{"formula": "VRe2Mn5B2", "sg": "Cmm2", "xc": "ML-r²SCAN", "DOS(EF) [per eV per atom]": 0.523}
{"formula": "RuMoSi", "sg": "P2₁/c, No. 14", "xc": "ML-r²SCAN", "DOS(EF) [per eV per atom]": 0.580}
{"formula": "Hf₄WC₅", "sg": "R3̄m, No. 166", "xc": "ML-r²SCAN", "DOS(EF) [per eV per atom]": 0.208}
{"formula": "ScPt4In8", "sg": "I4/mmm", "xc": "ML-r²SCAN", "DOS(EF) [per eV per atom]": 0.332}
{"formula": "Er₂Ni₃B₆", "sg": "Cmmm, No. 65", "xc": "ML-r²SCAN", "DOS(EF) [per eV per atom]": 0.326}
{"formula": "Ca2Pd6InW", "sg": "C2/m", "xc": "ML-r²SCAN", "DOS(EF) [per eV per atom]": 0.492}
{"formula": "In₂Hf₅N₃", "sg": "R3̄m, No. 166", "xc": "ML-r²SCAN", "DOS(EF) [per eV per atom]": 0.361}
{"formula": "Sc₆Si₅Sn", "sg": "Immm, No. 71", "xc": "ML-r²SCAN", "DOS(EF) [per eV per atom]": 0.412}
{"formula": "Cs₅OBr₂", "sg": "C2, No. 5", "xc": "ML-r2SCAN+rVV10", "DOS(EF) [per eV per atom]": 0.134}
{"formula": "Sr3Ir2Zn2", "sg": "C2/m", "xc": "ML-r²SCAN", "DOS(EF) [per eV per atom]": 0.460}
{"formula": "Sr₂MgYO₆", "sg": "Fm3̄m, No. 225", "xc": "ML-r2SCAN+U", "DOS(EF) [per eV per atom]": 0.421}
{"formula": "SnPd₃Pt₃W", "sg": "P4/mmm, No. 123", "xc": "ML-r²SCAN", "DOS(EF) [per eV per atom]": 0.599}
{"formula": "Mo₂BAl", "sg": "I4/mmm, No. 139", "xc": "ML-r²SCAN", "DOS(EF) [per eV per atom]": 0.401}
{"formula": "PdSr₃Se₆", "sg": "P2₁/m, No. 11", "xc": "ML-r2SCAN+rVV10", "DOS(EF) [per eV per atom]": 0.256}
{"formula": "Mg₂Zr₄Sc₃Ti₃", "sg": "P4/mmm, No. 123", "xc": "ML-r²SCAN", "DOS(EF) [per eV per atom]": 0.93}
{"formula": "Zr₅Cd₃P", "sg": "P6₃/mcm, No. 193", "xc": "ML-r²SCAN", "DOS(EF) [per eV per atom]": 0.78}
{"formula": "YAg₂Zn₄", "sg": "I4/mmm, No. 139", "xc": "ML-r²SCAN", "DOS(EF) [per eV per atom]": 0.305}
{"formula": "La8RuAg2", "sg": "C2/m", "xc": "ML-r²SCAN", "DOS(EF) [per eV per atom]": 1.00}
{"formula": "V4AuC2Sb", "sg": "P-6m2", "xc": "ML-r²SCAN", "DOS(EF) [per eV per atom]": 0.601}
{"formula": "NiMnTe₂", "sg": "P4̄m2, No. 115", "xc": "ML-r2SCAN+rVV10", "DOS(EF) [per eV per atom]": 0.526}
{"formula": "La₃Ag₉Au₂", "sg": "Immm, No. 71", "xc": "ML-r²SCAN", "DOS(EF) [per eV per atom]": 0.497}
{"formula": "AgAl₇", "sg": "R3̄m, No. 166", "xc": "ML-r²SCAN", "DOS(EF) [per eV per atom]": 0.335}
{"formula": "GaAg₂Pt₃Au₁₂", "sg": "C2/m, No. 12", "xc": "ML-r²SCAN", "DOS(EF) [per eV per atom]": 0.307}
{"formula": "MgPd₂Te₆", "sg": "R3̄, No. 148", "xc": "ML-r2SCAN+rVV10", "DOS(EF) [per eV per atom]": 0.453}